Properties predicted by machine learning for known or invented materials (not simulated directly)

We ran ML-HSE06 + spin-orbit coupling on an InGaAs (In content 68.75%)/In₀.₆₈₇₅Al₀.₁₂₅Ga₀.₁₈₇₅As heterostructure, pseudomorphic on In₀.₈₇₅Al₀.₁₂₅As(110) (remark: this method failed a lab check) and found that its hole barrier from the first layer into the second is 0.07 eV.
We ran ML-HSE06 + spin-orbit coupling on an InGaAs (In content 43.75%)/InAlP (In content 6.25%) heterostructure, pseudomorphic on In₀.₁₈₇₅Ga₀.₈₁₂₅P(001) (remark: this method failed a lab check) and found that its hole barrier from the first layer into the second is 1.31 eV.
We ran ML-HSE06 + spin-orbit coupling on Hg0.625Zn0.375Te/Cd0.625Mg0.375Te on CdTe(001) (remark: this method failed a lab check) and found that its hole barrier from the first layer into the second is 0.61 eV.
When an In₀.₅₆₂₅Al₀.₁₈₇₅Ga₀.₂₅As/In₀.₁₈₇₅Al₀.₈₁₂₅As₀.₅₆₂₅Sb₀.₄₃₇₅ heterostructure, pseudomorphic on AlAs₀.₄₃₇₅Sb₀.₅₆₂₅(001) is calculated with ML-HSE06 + spin-orbit coupling (remark: this method failed a lab check), the hole barrier from the first layer into the second is -0.09 eV.
We ran ML-HSE06 + spin-orbit coupling on InSb/InP on InP(001) (remark: this method failed a lab check) and found that its hole barrier from the first layer into the second is 1.56 eV.
When a Sn/AlPSb (Sb content 25%) heterostructure, pseudomorphic on Ge(110) is calculated with ML-HSE06 + spin-orbit coupling (remark: this method failed a lab check), the hole barrier from the first layer into the second is 1.11 eV.
We ran ML-HSE06 + spin-orbit coupling on ZnS0.5625Se0.125Te0.3125/In0.625Al0.3125Ga0.0625As0.6875P0.3125 on GaAs(001) (remark: this method failed a lab check) and found that its hole barrier from the first layer into the second is -0.43 eV.
When an In₀.₆₂₅Ga₀.₃₇₅As₀.₂₅P₀.₇₅/GaAsP (P content 31.25%) heterostructure, pseudomorphic on InAs(001) is calculated with ML-HSE06 + spin-orbit coupling (remark: this method failed a lab check), the hole barrier from the first layer into the second is -0.30 eV.
We ran ML-HSE06 + spin-orbit coupling on a ZnCdSe (Zn content 18.75%)/ZnCdSe (Zn content 12.5%) heterostructure, pseudomorphic on GaAs(001) (remark: this method failed a lab check) and found that its hole barrier from the first layer into the second is -0.01 eV.
We ran ML-HSE06 + spin-orbit coupling on Zn0.5625Mg0.4375S0.3125Se0.6875/Al0.4375Ga0.5625As on GaAs(110) (remark: this method failed a lab check) and found that its hole barrier from the first layer into the second is -1.35 eV.
When an InPSb (Sb content 31.25%)/Hg₀.₄₃₇₅Cd₀.₀₆₂₅Mg₀.₅S₀.₈₁₂₅Se₀.₁₂₅Te₀.₀₆₂₅ heterostructure, pseudomorphic on ZnSe(001) is calculated with ML-HSE06 + spin-orbit coupling (remark: this method failed a lab check), the hole barrier from the first layer into the second is 1.47 eV.
We ran ML-HSE06 + spin-orbit coupling on In0.5Ga0.5As/In0.5625Al0.4375P on InP(001) (remark: this method failed a lab check) and found that its hole barrier from the first layer into the second is 0.52 eV.
When a HgCdTe (Hg content 56.25%)/ZnCdTe (Zn content 37.5%) heterostructure, pseudomorphic on CdTe(110) is calculated with ML-HSE06 + spin-orbit coupling (remark: this method failed a lab check), the hole barrier from the first layer into the second is 0.22 eV.
When a Zn₀.₅Mg₀.₅Se₀.₅Te₀.₅/InGaAs (In content 81.25%) heterostructure, pseudomorphic on InP(001) is calculated with ML-HSE06 + spin-orbit coupling (remark: this method failed a lab check), the hole barrier from the first layer into the second is -0.71 eV.
When ZnSe0.875Te0.125/Zn0.375Mg0.625S0.4375Se0.5625 on GaAs(001) is calculated with ML-HSE06 + spin-orbit coupling (remark: this method failed a lab check), the hole barrier from the first layer into the second is 1.02 eV.
When an In₀.₂₅Al₀.₅₆₂₅Ga₀.₁₈₇₅N/AlGaN (Al content 37.5%) heterostructure, pseudomorphic on In₀.₃₇₅Ga₀.₆₂₅N(0001) is calculated with ML-HSE06 + spin-orbit coupling (remark: this method failed a lab check), the hole barrier from the first layer into the second is -0.03 eV.